About these data: all values are estimated by a machine-learned model of the named method and are neither calculated nor measured. Some random noise has been added.

[estimated HSE06] The total complex binding energy (summed formation energies of the neutral constituents minus that of the neutral cluster) for a cluster of one Zn and one Mg substituted next to a vacancy in Ge is 2.4 eV.
For an interstitial Co atom in the first coordination shell of one Ta atom in an interstitial position in Si2N2O (Cmc21) (remark: all defects neutral), the estimated HSE06 binding energy is 2.1 eV.
Note on an extra Ti atom between lattice sites sitting between the Sb film and the Si(001) surface (remark: an idealized interface): dopant segregation energy with estimated r2SCAN is -0.9 eV.
For a single C atom replacing Ge at the interface of Ge(001) with an overlayer of Hf3Rh5 (relaxed from COD 1523697) (remark: an idealized interface), we find the estimated r2SCAN interface segregation energy (lowest-energy interface site minus semiconductor bulk site) to be -1.0 eV.
If you need the defect-pair binding energy (all species neutral, positive for attraction) for the nearest-neighbour configuration of substitutional Pt on the Ti site and interstitial Pt in rutile TiO2, estimated HSE06 gives about 2.5 eV.
The estimated r2SCAN interface segregation energy for a single Te atom replacing Si located at the Si(001)/Ta (bcc) boundary (remark: an idealized interface) is about -1.6 eV.
We report the estimated r2SCAN+rVV10 work of separation after relaxation for Ni(111) on Ta-ended tungsten carbide-type TaN(0001) with 0.23 ML of B trapped beneath the film (remark: this method has passed no lab check, and failed one on pairs that react) as about 5.53 J/m².
Within the estimated r2SCAN approximation, the best-site segregation energy (interface minus semiconductor interior) for one Ag atom in an interstitial position where Ni3B (relaxed from COD 8102955) meets Si(110) (remark: an idealized interface) takes the value about -2.8 eV.
The energy of segregation (dopant at the optimal interface site minus dopant in the semiconductor) that estimated r2SCAN assigns to one Be atom in place of a host Si atom at the buried interface of Hf5Si3 (Mn5Si3 type)-covered Si(111) (remark: an idealized interface) is -1.7 eV.
For an extra Ni atom between lattice sites at the plane of contact between VSi2 and SiGe(001) (remark: an idealized interface), the interface segregation energy (lowest-energy interface site minus semiconductor bulk site) at the estimated r2SCAN level of theory is -1.6 eV.
The relaxed separation work for Ca(111) in contact with bixbyite-type Sc2O3(110) across an interface containing Al at a coverage of 1.55 ML (remark: not checked against measurements), according to estimated r2SCAN, is 1.5 J/m2.
Estimated r2SCAN puts the interfacial work of separation for the Au(001)/rock salt-type TiN(001) interface with H at 6.2 atoms per nm² (remark: not checked against measurements) at about 0.59 J/m2.
Note on a pair of adjacent defects in silicon comprising Ru at an interstitial site and substitutional Ge on the Si site: binding energy (drop in energy from two distant neutral defects to one neutral pair) with estimated HSE06 is 0.02 eV.
